## Be2GaPN4 in I-4
ML-HSE06 hybrid DFT results
optical permittivity ε_opt: 4.47

## amorphous SiO2/HfO2 with an oxide layer of 50% In and 50% W, at 3.6×10¹⁴ cations/cm²
ML-r2SCAN meta-GGA results
remark: a learned potential made the glass; this method failed a lab check; the HfO2 is largely crystalline
ΔVt: -0.205 V

## Y11Ir4Tl9 in Cmmm
ML-r2SCAN meta-GGA results
bulk elastic modulus: 75 GPa

## Ti3Ni4 in I4/mmm, (110) face
ML-r2SCAN meta-GGA results
electron work function: 4.35 eV

## CdSe0.875Te0.125/In0.75Ga0.25As heterojunction grown on InAs(001)
ML-HSE06 + spin-orbit coupling results
remark: this method failed a lab check
barrier height for holes going from CdSe0.875Te0.125 to In0.75Ga0.25As: -0.64 eV

## a-GaGeAsSe (atomic ratio Ga:Ge:As:Se = 11:12:34:43)
ML-r²SCAN+D3 results
remark: a learned potential made the glass
predicted Eg (without band tails): 1.54 eV

## Ge0.31Si0.23Se0.1S0.36 glass
ML-r²SCAN+D3 results
remark: a learned potential made the glass
formation energy E_f: -0.23 eV per atom

## Sr2GaNbO6 in Fm-3m
ML-G0W0 with spin-orbit coupling results
predicted energy band gap: 5.45 eV

## Mg8WO4(SO4)7 in Cmm2
ML-r²SCAN0 results
formation energy: -2.15 eV per atom

## Si0.34Te0.14Se0.52 glass
ML-r²SCAN+rVV10 results
remark: a learned potential made the glass
dens.: 3.47 g/cc

## SbSe2 in C2/m, Cl replacing Se (Cl_Se), in the growth limit that most favours this defect
ML-r²SCAN+rVV10 with HSE06 band edges results
remark: further charges may be stable
energy of defect formation with the Fermi level at the gap centre: 0.47 eV

## NiPd8Pt2 in C2/m, (40-1) face
ML-RPBE results
RPBE adsorption energy of H: -0.42 eV

## interface between Os(0001) and anti-rutile-type Ti2N(101)
ML-r²SCAN+rVV10 results
remark: this method failed a lab check
work of separation: 3.99 J m⁻²

## CuAl2SnO6 in R3, Mg replacing Al (Mg_Al)
an ML model of the study of a defect (r²SCAN, against HSE06's band edges) results
remark: further charges may be stable
mid-gap defect formation energy in the most favourable chemical-potential limit: 0.62 eV

## Ti6Y2N in I4/mmm, (211) face
ML-r2SCAN meta-GGA results
surface formation energy: 1.67 J m⁻²

## Mg3Sn2GeSe6 in R3m
ML-r²SCAN+rVV10 results
hole effective mass mh*: 0.34 mₑ